Compound  Symmetry  System  Theory  Remark  Result
Ag with Tl in solid solution (500 K)  -  -  ML-r2SCAN meta-GGA  -  Gibbs free energy of grain boundary segregation -0.3 eV
W3Zr5  R3m, #160  (01-12)-oriented surface  ML-RPBE  -  RPBE ΔE_ads(*N) -2.7 eV
In2Cd3Te6  R3, #146  (01-12)-oriented surface, from the bulk band edges  ML-HSE06 hybrid DFT  -  valence band maximum below the vacuum level 5.7 eV
Ir7NiNbTi3  Cm, #8  (10-1)-oriented surface  ML-r2SCAN meta-GGA  -  work function φ 4.4 eV
Al0.3125Ga0.6875As0.5625P0.4375/In0.25Al0.75P on InP(110)  -  -  ML-HSE06 + spin-orbit coupling  this method failed a lab check  CBO (In0.25Al0.75P − Al0.3125Ga0.6875As0.5625P0.4375) 0.1 eV
Hf2NiCu5  Pbam  (110) surface  ML-r2SCAN meta-GGA  -  work function φ 4.2 eV
NiHf on amorphous Al2O3  -  -  ML-r2SCAN meta-GGA  a learned potential made the glass; this method failed a lab check  effective work function 3.7 eV
SrZnAl2S5  P21  Al migration by the interstitial mechanism, charge: 1, path: the easiest  ML-HSE06 on a learned potential's paths  -  E_mig 0.9 eV
a-B0.7Al0.16Y0.14O0.879N0.414  -  -  ML-r2SCAN meta-GGA  a learned potential made the glass  dielectric constant κ (static) 7.4
PuY2K3S6  C2, #5  -  ML-r2SCAN+rVV10  -  G 28 GPa
Al3O4  P6_3/mmc, #194  -  ML-r2SCAN, quasi-harmonic to first order  -  average linear CTE at 300 K (r2SCAN) 6 ×10⁻⁶ K⁻¹
Sc  Fm-3m  dilute Ag solute  ML-r2SCAN meta-GGA  -  solution energy referenced to the solute's elemental chemical potential -0.2 eV
SrSn15Te4S15  Cmc21  -  ML-r2SCAN+D4  -  bulk modulus K 24 GPa
Mo  Im-3m  dilute Fe solute  ML-r2SCAN meta-GGA  -  solution energy referenced to the solute's elemental chemical potential 0.6 eV
Cd3ZnTe4  P-43m  -  ML-HSEsol  -  electronic dielectric constant 7.2
WSi2 on 4H-SiC(0001)  -  -  ML-r2SCAN meta-GGA  -  interface energy 2.4 J/m^2